# Estimates from a network trained on simulations for materials that may not exist

IrRuSrSi₂ (I-4m2, #119)
functional: ML-r2SCAN
shear modulus: 76 GPa

P42/mnm MoO2(100) on P-3m1 CaMg2As2(10-11)
functional: ML-r²SCAN+rVV10 with HSE06 band edges
remark: this method failed a lab check
electron barrier: 1.92 eV